Approximate values from a learned model for materials that may not exist (not first-principles results)

formula, space group, case, theory, result
FeRu, Pm-3m, (110) surface, ML-DFT-r2SCAN, r2SCAN-calculated hydrogen adsorption energy ΔE_H -0.73 eV
Np2Mo2N3, C2/m, (001) surface, ML-RPBE, N adsorption energy (RPBE) -1.02 eV
intermetallic CrCu63, Fm-3m, (331) face, an ML model of the study of adsorption in HSE06+D4 (starting from r2SCAN's structures), hydrogen adsorption energy E_ads at the HSE06-D4 level -0.51 eV
Ba8PdSn2, C2/m, (010) surface, ML-DFT-r2SCAN, CO adsorption energy (r2SCAN) -1.60 eV
intermetallic Nb2Ga17, R-3m, (0001) face, ML-RPBE, S adsorption energy (RPBE) -0.80 eV
Zr5CSn3, P6_3/mcm, (10-10) face, an ML model of the study of adsorption in HSE06+D4 (starting from r2SCAN's structures), hydrogen adsorption energy E_ads at the HSE06-D4 level -0.99 eV
intermetallic Mn3AlZn2In3, P1, (100) face, an ML model of the study of adsorption in HSE06 (starting from r2SCAN's structures), CH3 adsorption energy (HSE06) 0.66 eV
gallium titanium telluride GaTiTe2, P2_1/m, (10-1) face, ML-RPBE, E_ads of OOH (RPBE) 3.25 eV